# Properties predicted by machine learning for possibly hypothetical materials

Calculations on In0.4375Al0.5625As0.25Sb0.75/InxAl1−xP (x = 0.625), (110) orientation, at the in-plane lattice constant of InP with ML-HSE06 with spin–orbit coupling (remark: this method failed a lab check) yield a hole barrier from the first layer into the second of 1.15 eV.
With ML-r²SCAN, we obtain for the (0001) surface of Na2PtF6 [P-3m1] an ionization energy of 7.49 eV.